Machine-learning estimates, not calculations

## R-3m PdCoO2(01-12)/P-4m2 InGaAs2(112) [zincblende (110)] interface
surrogate r2SCAN+rVV10 results
remark: this method failed a lab check: work of separation
ideal work of separation: 1.4 J/m^2

## I4/m Nb4N5(100)/P6_3/mmc Re(10-11) interface
surrogate r2SCAN+rVV10 results
ideal work of separation: 3.5 J/m^2

## Fm-3m CoSi2(111) on C2/c GdNbO4(110)
surrogate r2SCAN+rVV10 results
remark: this method failed a lab check: work of separation
ideal work of separation: 0.9 J/m^2

## Pm-3m TiRu(111)/Fm-3m NiSi2(111) interface
surrogate r2SCAN+rVV10 results
ideal work of separation: 4.3 J/m^2

## P4_12_12 SiO2(001)/I4/mmm Ba2PbO4(001) interface
surrogate r2SCAN+rVV10 results
ideal work of separation: 1.8 J/m^2

## P6_3/mmc Ru(10-11)/Im-3m Fe(111) interface
surrogate r2SCAN+rVV10 results
ideal work of separation: 4.5 J/m^2

## C2/m Nb6C5(110)/Pm-3m TiIr3(100) interface
surrogate r2SCAN+rVV10 results
ideal work of separation: 4.5 J/m^2

## Na(110) bonded to ζ-Fe2N-type Mo2C(111)
surrogate r2SCAN+rVV10 results
remark: this method has passed no lab check, and failed one on pairs that react
ideal work of separation: 1.4 J/m^2

## P2_1/m HfTe3(001)/Im-3m W(110) interface
surrogate r2SCAN+rVV10 results
ideal work of separation: 1.8 J/m^2

## I4/mmm NbGa3(001)/I4/m Nb5Te4(110) interface
surrogate r2SCAN+rVV10 results
ideal work of separation: 1.3 J/m^2

## R-3m B6As(10-11) on Fd-3m C(110)
surrogate r2SCAN+rVV10 results
ideal work of separation: 3.5 J/m^2

## Pnma CaH2(100)/P2_1/c ZrO2(11-1) interface
surrogate r2SCAN+rVV10 results
ideal work of separation: 1.5 J/m^2

## P6_3/mmc Al5C3N(0001)/R-3m Sr3V2O8(0001) interface
surrogate r2SCAN+rVV10 results
ideal work of separation: 1 J/m^2

## P4_2/ncm AuBr(001)/I4/mmm Na4OI2(001) interface
surrogate r2SCAN+rVV10 results
ideal work of separation: 0.2 J/m^2

## Pm-3m Ni3Si(100) on Im-3m W(100)
surrogate r2SCAN+rVV10 results
ideal work of separation: 5.4 J/m^2

## Ti(0001) bonded to CrB-type NbB(010)
surrogate r2SCAN+rVV10 results
remark: this method has passed no lab check, and failed one on pairs that react
ideal work of separation: 4.6 J/m^2